Properties predicted by machine learning (not simulated directly)

Yb3Ge5/AlN(0001) metal-semiconductor junction by ML-r2SCAN -> specific interface energy γi 1.91 J m-2
WGe2/ZnO(000-1) metal-semiconductor junction by ML-r2SCAN -> specific interface energy γi 1.35 J m-2